NiAl(110) on MoO2(−101) (tugarinovite structure); ML-r2SCAN+rVV10 (remark: this method failed a lab check); work of separation: 1.4 J/m²
Rh$_3$Zn$_7$ in Im$\bar{3}$m, No. 229; ML-hybrid DFT (HSE06); predicted band gap: 0.0 eV
ScO(OH) in Pmn2$_1$, No. 31, (120) surface plane; ML-r2SCAN+rVV10; surface energy: 1.1 J/m²
ScNF in C2/m; ML-r2SCAN+rVV10; electron effective mass: 1.5 electron masses
Mg$_3$Ga$_2$S$_6$ in R3, No. 146; ML-DFT (r2SCAN); electronic permittivity by r2SCAN: 4.4
Mn$_3$Se$_2$S in P6$_3$/mmc, No. 194; ML-r2SCAN and r2SCAN+rVV10; electronic permittivity: 9
MoC in P-6m2, (0001) surface; ML-DFT (r2SCAN); work function: 5.3 eV
SbAsSe$_4$ in P2$_1$/c, No. 14, (011) surface plane, from the bulk band edges; ML-DFT (r2SCAN); ionization energy: 5.5 eV
monolayer BiOI/Ni(110) interface; ML-r2SCAN+rVV10; unrelaxed work of separation: 0.9 J/m²
HfMo$_3$N$_6$ in P6$_3$/mcm, No. 193, (0001) surface plane; ML-DFT (PBEsol); work function: 6.3 eV
amorphous Ta/Mg-doped TeO$_2$ (18 cation % Ta and 6 cation % Mg); ML-DFT (r2SCAN) (remark: a learned potential made the glass); static dielectric constant: 22
AlP/AlGaP (56.25% Al) heterojunction, coherently strained to (001)-oriented Al$_{0.4375}$Ga$_{0.5625}$P; ML-HSE06 with spin–orbit coupling (remark: this method failed a lab check); hole barrier from the first layer into the second: -0.3 eV
amorphous Ti49Y39Co12 oxynitride with 40% N; ML-r2SCAN+rVV10 (remark: a learned potential made the glass); formation energy: -2.7 eV/atom
amorphous Ni59Ge26Si15 oxide; ML-r2SCAN+rVV10 (remark: a learned potential made the glass); density: 4.5 g/cm³
TlBiTe2 in R-3m; ML-r2SCAN+rVV10; electron effective mass: 0.14 electron masses
Rb$_2$Ni(TeO$_4$)$_2$·6H$_2$O in P2$_1$/c, No. 14; ML-r2SCAN+U; electron effective mass: 0.6 electron masses
a-SiO$_2$/a-HfO$_2$ heterostructure with a ternary oxide interlayer of 50 cation% Ta and 50 cation% Mg; ML-DFT (r2SCAN) (remark: a learned potential made the glass; this method failed a lab check; the HfO2 is largely crystalline); threshold shift: -0.18 V
Zr$_5$Ta$_{10}$Al$_6$Ga$_3$ in I4mm, No. 107; ML-DFT (r2SCAN); plasma frequency: 2.9 eV
a-Lu-Ta-Te-O (cation ratio Lu:Ta:Te = 60:22:18); ML-DFT (r2SCAN) (remark: a learned potential made the glass); static dielectric constant: 16
NaBO$_2$ in Pca2$_1$, No. 29; ML-DFT (r2SCAN); shear modulus: 73 GPa
Sm$_3$Pt$_7$Sb$_4$ in C2/m, No. 12; ML-DFT (r2SCAN); plasma frequency: 2.9 eV
P6$_3$/mmc PtSb(10$\bar{1}$1)/P$\bar{4}$m2 AlInAs$_2$(100) [zincblende (110)] stack; ML-r2SCAN+rVV10 with HSE06 band edges (remark: this method failed a lab check); electron barrier: 0.7 eV
Sc$_2$Ga$_2$Ge$_3$N$_8$ in Cmcm, No. 63; ML-DFT (r2SCAN) (remark: without LO-TO splitting); highest zone-center phonon: 842 cm⁻¹
a-Ta$_{17}$Si$_{8.3}$Y$_{4.9}$Ti$_{4.5}$O$_{45.1}$N$_{20.2}$; ML-DFT (r2SCAN) (remark: a learned potential made the glass); formation energy: -2.4 eV/atom